Task: estimate the ML model of a learned potential result for a-Si0.9Mg0.1O1.031N0.58.
Answer: mass per unit volume 2.6 g/cm^3

Task: estimate the ML-r²SCAN+rVV10 result for a-Sr16Te84 (remark: a learned potential made the glass).
Answer: modulus of elasticity in tension 22 GPa

Q: What does ML-r²SCAN+rVV10 give for Si₀.₇₇La₀.₂₃Ox glass (remark: a learned potential made the glass)?
A: The density (d) is 3.3 g/cm^3.

Q: What does ML-RPBE give for an orthorhombic BaGa2Te2S2(011) slab [#66]?
A: The RPBE ΔE_ads(*N) is 1.6 eV.

Q: What does ML-r2SCAN give for triclinic La4MgZnPt2 [#1]?
A: The plasma energy is 2.0 eV.

Task: estimate the ML-r²SCAN+rVV10 result for hexagonal BaSr2GeI2 [#178].
Answer: hole effective mass mp* 1.8 m_e

Task: estimate the ML-r²SCAN+rVV10 result for cubic K2SnCl6 (100) on a cubic YSe (100) substrate (remark: this method failed a lab check).
Answer: ideal work of separation 0.8 J m-2

Task: estimate the ML-r²SCAN+rVV10 with HSE06 band edges result for triclinic Bi4O7 (010) grown on cubic BaZrO3 (100).
Answer: valence band offset of Bi4O7 with respect to BaZrO3 0.4 eV

Q: What does ML-r²SCAN+rVV10 give for a monoclinic Ba2Cu2Se2S(100) slab [#12]?
A: The surface energy is 0.6 J m-2.

Task: estimate the ML-r²SCAN+rVV10, quasi-harmonic to first order result for monoclinic GeSeNH [#12].
Answer: r2SCAN-calculated average linear thermal expansivity at T = 300 K 16 ×10⁻⁶ K⁻¹

Task: estimate the ML-r²SCAN with HSE06 band edges result for ZnO (000-1) with a CuAl overlayer (remark: this method failed a lab check).
Answer: φBn -0.1 eV

Task: estimate the ML-BEEF-vdW, on RPBE's structures result for a cubic Au2HfSb(100) slab [#225].
Answer: H adsorption energy (BEEF-vdW) 0.0 eV

Task: estimate the ML-r²SCAN+rVV10 result for triclinic TiSe3O [#1].
Answer: average LTC at 300 K excluding isotope scattering, from r2SCAN Boltzmann transport calculations 2.8 W/mK

Task: estimate the ML-r2SCAN result for orthorhombic ZrVB2 [#38].
Answer: elastic shear modulus 169 GPa

Task: estimate the ML-r2SCAN result for an orthorhombic YSi2(111) slab [#63].
Answer: work function φ 3.8 eV

Q: What does ML-r2SCAN give for tetragonal Ba2IrMg3Ga4 [#115]?
A: The predicted energy gap is 0.0 eV.